# Learned estimates of DFT results for materials that may not exist (not first-principles results)

- V(110) on MgB2(10−11) (aluminium diboride structure): ML-r2SCAN+rVV10 (remark: this method failed a lab check) work of separation 3.9 J/m²
- P4/nmm SnO(001) on Pnma LaScO3(001): ML-r2SCAN+rVV10 with HSE06 band edges valence offset (film less substrate) 2.5 eV